## AuPd9Ca2 (P4/mmm)
ML-r²SCAN results
interband part of Im ε(ω) at a photon energy of 1.25 eV: 26.4

## MnAcN2 (C2), at a temperature of 300 K
ML-r²SCAN results
cutoff frequency for 90% of the phonon heat transport: 171 cm-1